Within ML-r2SCAN+rVV10, the (110) surface of tetragonal Zr(SeO3)2 (space group P42/m) is found to have an ionization energy of 7.29 eV.
Within ML-r2SCAN, monoclinic SrCa3Cl4F4 (space group C2) (absolute temperature 300 K) is found to have an isotopically pure lattice thermal conductivity of 1.69 W/(m K).
Within ML-r2SCAN with hybrid band edges, GaN with an amorphous TmYO3 overlayer (remark: a learned potential made the glass; this method failed a lab check; 4f levels left out) is found to have an electron barrier of 1.35 eV.
Within ML-r2SCAN+rVV10, tetragonal Rb2ZrAs2 (space group P42/mcm) is found to have a mean electron effective mass of 0.81 m_e.